Estimates for ideal, clean interfaces

| compound | theory | remark | ideal work of separation (W_sep) [J/m^2] |
|---|---|---|---|
| Nb₃Ge(111) (Pm-3n)/ThN(111) (Fm-3m) junction | ML-r2SCAN+rVV10 | - | 3.02 |
| Na₃OCl(100) (Pm-3m)/Al₂O₃(100) (C2/m) junction | ML-r2SCAN+rVV10 | - | 0.74 |
| CuAl₂(211) (I4/mcm)/SnSe(010) (Cmcm) junction | ML-r2SCAN+rVV10 | this method failed a lab check: work of separation | 0.84 |
| Pm-3m YAg(111) on I-4 Ti3Ge(110) | ML-r2SCAN+rVV10 | - | 2.35 |
| Nb₃Pt(111) (Pm-3n)/ZnS(10-10) (P6₃mc) junction | ML-r2SCAN+rVV10 | this method failed a lab check: work of separation | 2.47 |
| P-6m2 MoP(10-11) on Fm-3m Cs2GeF6(111) | ML-r2SCAN+rVV10 | this method failed a lab check: work of separation | 0.43 |
| YPd₃(110) (Pm-3m)/PbZrO₃(001) (Pbam) junction | ML-r2SCAN+rVV10 | this method failed a lab check: work of separation | 1.8 |
| IrO₂(100) (P4₂/mnm)/Rh(111) (Fm-3m) junction | ML-r2SCAN+rVV10 | - | 2.89 |
| HgCdTe₂(100) (P-4m2) [zincblende (110)]/LaScO₃(100) (Pnma) junction | ML-r2SCAN+rVV10 | - | 0.49 |
| HoTl(110) (Pm-3m)/SrTiO₃(110) (Pm-3m) junction | ML-r2SCAN+rVV10 | this method failed a lab check: work of separation | 2.22 |
| PtCoO₂(0001) (R-3m)/BaAgSb(10-10) (P6₃/mmc) junction | ML-r2SCAN+rVV10 | this method failed a lab check: work of separation | 2.61 |
| Pnma NdScO3(101) on Fm-3m NdN(100) | ML-r2SCAN+rVV10 | - | 1.42 |